Machine-learning estimates, not calculations

compound	functional	interface separation energy [J/m²]
I4/mmm Hf3Te2(001) on P63/mmc Ti3AlC2(0001)	estimated r2SCAN+rVV10	2.24
RbN₃(112)/Cu₂CdSiTe₄(110) stack	estimated r2SCAN+rVV10	0.48